These calculated values have been blurred a little, so none is exact.

Result for the 2D heterostructure SnS2/Mo0.75W0.25S2 (remark: this method failed a lab check: barrier for holes), approximate r2SCAN+rVV10 with HSE06 band edges level, ΔE_v (Mo0.75W0.25S2 relative to SnS2): about 1.25 eV.
Applied to the 2D heterostructure In2Se3-tet/MoSi2N4 (remark: this method failed a lab check: barrier for holes), approximate r2SCAN+rVV10 with HSE06 band edges gives the ΔE_v (MoSi2N4 relative to In2Se3-tet) as about -0.5 eV.
Density functional theory with approximate r2SCAN+rVV10 with HSE06 band edges puts the ΔE_v (MoSeTe relative to PtS2) for the 2D heterostructure PtS2/MoSeTe (remark: this method failed a lab check: barrier for holes) at about 2.03 eV.
The ΔE_v (PdSe2 relative to PtSeTe) for the 2D heterostructure PtSeTe/PdSe2 (remark: this method failed a lab check: barrier for holes), according to approximate r2SCAN+rVV10 with HSE06 band edges, is -0.7 eV.
Checked the approximate r2SCAN+rVV10 with HSE06 band edges ΔE_v (ZrNBr relative to PtS2) for the 2D heterostructure PtS2/ZrNBr (remark: this method failed a lab check: barrier for holes) and got about 0.2 eV.
For the 2D heterostructure WSeTe/BiTeI (remark: unreliable, as it has next to no gap; this method failed a lab check: barrier for holes), the ΔE_v (BiTeI relative to WSeTe) expected from approximate r2SCAN+rVV10 with HSE06 band edges is -1.45 eV.
In approximate r2SCAN+rVV10 with HSE06 band edges, the ΔE_v (SnSe relative to ZrS2) associated with the 2D heterostructure ZrS2/SnSe (remark: unreliable, as it has next to no gap; this method failed a lab check: barrier for holes) is 1.7 eV.
In the approximate r2SCAN+rVV10 with HSE06 band edges description of GaSe on SnS2 (remark: this method failed a lab check: barrier for holes), the ΔE_v (SnS2 relative to GaSe) is -1.4 eV.
The short answer is that the approximate r2SCAN+rVV10 with HSE06 band edges ΔE_v (HfSe2 relative to Mo0.5W0.5Se2) for the 2D heterostructure Mo0.5W0.5Se2/HfSe2 (remark: this method failed a lab check: barrier for holes) is -0.20 eV.
Applied to the 2D heterostructure In2Se3-oct/GeH (remark: unreliable, as it has next to no gap; this method failed a lab check: barrier for holes), approximate r2SCAN+rVV10 with HSE06 band edges gives the ΔE_v (GeH relative to In2Se3-oct) as 1.0 eV.
